Values estimated by a neural network for possibly hypothetical materials (not calculations):

Calculations on the (130) surface plane of orthorhombic GaV3C in Cmcm, #63 with an ML model of the study of adsorption in HSE06+D4 (starting from r²SCAN's structures) yield an adsorption energy of H by HSE06+D4 of -1.30 eV.

Calculations on the (0001) surface plane of hexagonal Hf5Ge3 in P63/mcm, #193 with an ML model of the study of adsorption in HSE06 (starting from r²SCAN's structures) yield an adsorption energy of O by HSE06 of -3.56 eV.

Calculations on the (111) surface plane of orthorhombic Sc2Co3B2 in Cmmm, #65 with ML-r2SCAN yield an adsorption energy of H by r2SCAN of -0.96 eV.

Calculations on the (010) surface plane of orthorhombic GaRh3Mg3 in Cmmm, #65 with ML-BEEF-vdW, on RPBE's structures yield an adsorption energy of H by BEEF-vdW of -0.48 eV.

With ML-RPBE, we obtain for the (11-20) surface of Pd3GaSb in P-6m2 an adsorption energy of COOH by RPBE of -0.23 eV.

Calculations on the (121) surface plane of tetragonal Zn3Fe2 in P4/m, #83 with ML-r2SCAN yield an adsorption energy of H by r2SCAN of -0.61 eV.

With ML-r2SCAN, we obtain for the (001) surface of Sb3OTi3 in I-4 an adsorption energy of H by r2SCAN of 0.03 eV.

With ML-RPBE, we obtain for the (110) surface plane of orthorhombic Bi2Sc7ZrO2 in Ima2, #46 an adsorption energy of H by RPBE of -1.03 eV.

With ML-r2SCAN, we obtain for the (105) surface plane of tetragonal ordered Hf1.5Zr0.5Ru in P4/mmm, #123 an adsorption energy of H by r2SCAN of -1.23 eV.

With ML-r2SCAN, we obtain for the (011) surface plane of monoclinic W2Pr2C3 in P21/c, #14 an adsorption energy of OH by r2SCAN of -2.52 eV.

Calculations on the (110) surface plane of cubic GaCuAu in P213, #198 with ML-RPBE yield an adsorption energy of H by RPBE of 0.11 eV.

Calculations on the (1-10) surface plane of triclinic VSi23O48 in P1, #1 with ML-RPBE yield an adsorption energy of CO by RPBE of -0.88 eV.

Calculations on the (001) surface of HfZr in P4/mmm with ML-r2SCAN yield an adsorption energy of H by r2SCAN of -0.97 eV.

With ML-RPBE, we obtain for the (001) surface of La8Zn8Ru8CN3 in C2/m an adsorption energy of H by RPBE of -0.45 eV.

Calculations on the (100) surface plane of tetragonal NbGe in P4212, #90 with an ML model of the study of adsorption in HSE06 (starting from r²SCAN+rVV10's structures) yield an adsorption energy of S by HSE06 of -1.92 eV.

Calculations on the (10-10) surface plane of hexagonal CuS (copper(II) sulphide) in P63mc, #186 with ML-r2SCAN yield an adsorption energy of H by r2SCAN of -0.38 eV.